Formula; Symmetry; Case; Functional; Remark; Result
CaMg3(CO3)4; R32; Al on Mg's site; ML-DD-RSH-CAM; further charges may be stable; charge-state transition level (0/+1) referenced to the VBM 7.81 eV
BiCaLi; #216; (110) slab; ML-r²SCAN; -; surface energy σ 0.55 J/m²
GaSb covered by amorphous Ti0.6Zr0.4O2; -; -; ML-r2SCAN with hybrid band edges; "a learned potential made the glass; this method failed a lab check"; electron tunneling barrier 1.01 eV
Ca15Te4Se11; P-3m1; -; ML-r²SCAN; -; r2SCAN electronic dielectric constant 5.33
BeSrBa2O4; #14; -; ML-r2SCAN+rVV10; -; effective mass of electrons 0.86 m_0
a-La19Si13.8B4.5O62.8; -; -; ML-r2SCAN with HSE06's shift; "a learned potential made the glass; this method failed a lab check"; predicted optical band gap (Tauc) 6.14 eV
IrSnSe; #14; selenium diffusion via vacancies, ion charge: -2, path: the easiest; ML-HSE06 on a learned potential's paths; -; Em 2.26 eV
Ag3Sn (001)/hexagonal Si3N4 (10-10) interface; -; -; ML-r2SCAN+rVV10; this method failed a lab check; work per unit area to separate the interface into two free surfaces 1.63 J/m²
In0.4375Ga0.5625As/In0.1875Al0.8125P on InP(001); -; -; ML-HSE06 + SOC; this method failed a lab check; conduction band offset of In0.1875Al0.8125P with respect to In0.4375Ga0.5625As 0.40 eV
Ag (110)/BaSrTi2O6 (100) [perovskite (110)] stack; -; -; ML-r2SCAN+rVV10 with HSE06 band edges; this method failed a lab check; Ec − EF at the interface 0.12 eV
Ag2BaSnSe4 (001)/BaAgSb (10-12); -; -; ML-r2SCAN+rVV10 with HSE06 band edges; -; valence band offset of Ag2BaSnSe4 with respect to BaAgSb -0.51 eV
GaNbCl6; P-1; (110) surface, from the bulk band edges; ML-HSE; -; valence band maximum below the vacuum level 7.20 eV
RhBaPO6; #163; -; ML-r²SCAN; -; mh* 3.5 m_0
amorphous As34Sb23S43; -; -; an ML model of a learned potential; -; dens. 3.97 g/cm³
Y3Ag2In9; Immm; -; ML-r²SCAN; -; B0 66 GPa
Mn14V3Co7B4Pt8; P-6m2; -; ML-r²SCAN; -; plasma energy 2.04 eV
Pd2TaLa3N8; #6; -; ML-HSE; without LO-TO splitting; highest Γ-point phonon frequency 1232 cm⁻¹
Hf3Zr9O23; P1; -; ML-r2SCAN, quasi-harmonic to first order; -; mean linear thermal expansion coefficient at room temperature from r2SCAN 7.3 ×10⁻⁶ K⁻¹
IrCr5; #123; neutral iridium vacancy (V(Ir)), Ir-rich growth conditions; ML-r²SCAN; -; formation enthalpy 2.69 eV
lithium indium selenide (LiInSe2); #141; -; ML-r2SCAN and r2SCAN+rVV10; -; total (electronic + ionic) dielectric constant 34.3
amorphous Ge60Zn40 oxide; -; -; ML-r²SCAN; a learned potential made the glass; DC dielectric constant 9.6
CuZn4Al; Fmmm; -; ML-r²SCAN; -; predicted band gap 0.00 eV
Au5SrBa5; #12; -; ML-r²SCAN; -; plasma energy 2.50 eV
BaSi6 in contact with InGaP2 (001); -; -; ML-r²SCAN; -; interfacial energy γ -0.71 J/m²
BiAs7Se12; #12; (100) slab; ML-r2SCAN+D4; -; valence band maximum below the vacuum level 5.34 eV
tungsten(VI) oxide (WO3); #62; neutral tungsten vacancy (V(W)), W-rich growth conditions; ML-r2SCAN+rVV10; -; formation enthalpy 13.81 eV
Ti (0001)/InSe (0001) [P-6m2] stack; -; -; ML-r2SCAN+rVV10 with HSE06 band edges; this method failed a lab check; Ec − EF at the interface 0.69 eV
GaCd2F7; #14; -; ML-r²SCAN; -; formation energy -2.65 eV atom⁻¹
Hf2N2Se; #194; niobium-on-hafnium substitution (Nb(Hf)); ML-r2SCAN with HSE06 band edges; further charges may be stable; charge-state transition level (0/+1) referenced to the VBM 1.39 eV
Zr3Sc7Cs3Se15; #8; (010) slab; ML-r²SCAN; -; surface energy σ 0.49 J/m²
K2Se3; Cmc21; K and Se on each other's sites, charge: 0; ML-r2SCAN+rVV10; -; energy cost of swapping two nearby atoms 2.37 eV
ordered TiRu2Sn0.4Si0.6; #148; -; ML-r2SCAN+rVV10; -; formation energy -0.79 eV atom⁻¹